Calculated results with some random noise added

{"formula": "HfZrO4", "sg": "Pc", "case": "Sc on Hf's site next to Ti on Hf's site, an ordered alloy", "xc": "approximate hybrid DFT (HSE06)", "E(0/-) - E_VBM [eV]": 0.66}
{"formula": "Hf1 O2", "sg": "No. 29", "case": "Ta at the Hf position paired with Zr at the Hf position", "xc": "approximate hybrid DFT (HSE06)", "E(+/0) - E_VBM [eV]": 3.98}
{"formula": "wurtzite BeO", "case": "Li at the Be position paired with a Be vacancy", "xc": "approximate hybrid DFT (HSE06)", "remark": "Li_Be–v_Be(+1) can rearrange into a lower defect; Li_Be–v_Be can rearrange into a lower defect", "E(+/0) - E_VBM [eV]": 0.44}
{"formula": "hexagonal La2O3", "sg": "P-3m1", "case": "F on O's site next to N on O's site", "xc": "approximate hybrid DFT (HSE06)", "remark": "the host may rearrange around F_O–N_O(+6); F_O–N_O(+6) may not be converged; the host may rearrange around F_O–N_O(+5); F_O–N_O(+5) may not be converged", "E(6+/5+) - E_VBM [eV]": 1.19}
{"formula": "θ-Al2O3", "case": "Mg at the Al position paired with an Al vacancy", "xc": "approximate hybrid DFT (HSE06)", "remark": "Mg_Al–v_Al(-3) may not be converged; Mg_Al–v_Al can rearrange into a lower defect", "E(2-/3-) - E_VBM [eV]": 2.39}
{"formula": "monoclinic ZrO2", "case": "N at the O position paired with an O vacancy", "xc": "approximate hybrid DFT (HSE06)", "E(0/-) - E_VBM [eV]": 4.59}
{"formula": "cubic Y2O3", "sg": "Ia-3", "case": "Hf on Y's site next to Si on Y's site", "xc": "approximate hybrid DFT (HSE06)", "E(0/-) - E_VBM [eV]": 5.02}
{"formula": "4H-SiC", "case": "Ti at the Si position paired with a C vacancy", "xc": "approximate hybrid DFT (HSE06)", "E(2+/+) - E_VBM [eV]": 0.53}
{"formula": "Si-I", "case": "Sn at a substitutional site paired with Te at a substitutional site", "xc": "approximate hybrid DFT (HSE06)", "E(2+/+) - E_VBM [eV]": 1.48}
{"formula": "monoclinic Ga2O3", "case": "Ca at the Ga position paired with Li at the Ga position", "xc": "approximate hybrid DFT (HSE06)", "E(0/-) - E_VBM [eV]": 1.75}
{"formula": "α-quartz SiO2", "case": "Ge at the Si position paired with S at the O position", "xc": "approximate hybrid DFT (HSE06)", "remark": "Ge_Si–S_O(+3) may not be converged; the host may rearrange around Ge_Si–S_O(+3)", "E(3+/+) - E_VBM [eV]": 0.71}